Compound  Functional  Remark  Conduction band offset ΔEc (positive if lower in the first layer) [eV]
Ga0.75In0.25As/In0.3125Ga0.6875As0.4375P0.5625 heterojunction, strained to GaAs0.9375Sb0.0625 (001)  ML-HSE06 + spin-orbit coupling  this method failed a lab check  0.27